A fitted model's guesses (not first-principles results).

[ML-r2SCAN with HSE06 band edges] Y3Ge5 on 3C-SiC(110) (remark: this method failed a lab check): n-type Schottky barrier height = 0.62 eV